Estimates from a network trained on simulations.

ML-r²SCAN shifted to the HSE06 gap gives Al<sub>3</sub>Ca<sub>3</sub>Ge<sub>3</sub>KO<sub>14</sub> [No. 2] a Abbe number of 56.9.
ML-r2SCAN gives Eu<sub>8</sub>O<sub>24</sub>S<sub>3</sub>Te [No. 2] a magnetisation of 1.109 T.